Estimated by a model fitted to DFT

With ML-predicted r²SCAN+rVV10, we obtain for Co2FeSi(111)/Th(100) a separation work of 3.56 J/m^2.
With ML-predicted r²SCAN+rVV10, we obtain for tetragonal BaTiO3(100)/Te2SO7(010) a separation work of 0.26 J/m^2.
With ML-predicted r²SCAN+rVV10, we obtain for Ta2Se(001)/IrO2(110) a separation work of 0.73 J/m^2.
Calculations on TiSb2(101)/CdP2(100) with ML-predicted r²SCAN+rVV10 (remark: this method failed a lab check: work of separation) yield a separation work of 0.91 J/m^2.
Calculations on Co2MnGe(110)/BaMg2As2(0001) with ML-predicted r²SCAN+rVV10 (remark: this method failed a lab check: work of separation) yield a separation work of 1.63 J/m^2.
Calculations on I-42m Cu2ZnGeSe4(001) on Fm-3m AgCl(100) with ML-predicted r²SCAN+rVV10 yield a separation work of 0.67 J/m^2.
With ML-predicted r²SCAN+rVV10, we obtain for V3Si(100)/Ge(111) (remark: this method failed a lab check: work of separation) a separation work of 2.94 J/m^2.
With ML-predicted r²SCAN+rVV10, we obtain for RuB2(110)/Tl2PtCl6(110) (remark: this method failed a lab check: work of separation) a separation work of 0.76 J/m^2.
With ML-predicted r²SCAN+rVV10, we obtain for YMg(100)/Bi2GeTe4(0001) (remark: this method failed a lab check: work of separation) a separation work of 2.41 J/m^2.
With ML-predicted r²SCAN+rVV10, we obtain for In(001)/Pt2B(10-10) a separation work of 2.22 J/m^2.
Calculations on SrSn(010)/Hf3AlN(021) with ML-predicted r²SCAN+rVV10 yield a separation work of 1.51 J/m^2.
With ML-predicted r²SCAN+rVV10, we obtain for I4/mmm TiAl3(101) on P63/mmc Co(10-10) a separation work of 3.73 J/m^2.
With ML-predicted r²SCAN+rVV10, we obtain for tetragonal MoO2(101)/KHoS2(10-14) (remark: this method failed a lab check: work of separation) a separation work of 0.97 J/m^2.
Calculations on AuI(001)/Ba3P4(110) with ML-predicted r²SCAN+rVV10 yield a separation work of 0.51 J/m^2.
With ML-predicted r²SCAN+rVV10, we obtain for HfB12(110)/Se(10-10) (remark: this method failed a lab check: work of separation) a separation work of 2.01 J/m^2.
With ML-predicted r²SCAN+rVV10, we obtain for I-4 Ni3P(110) on Pnma YF3(010) (remark: this method failed a lab check: work of separation) a separation work of 0.4 J/m^2.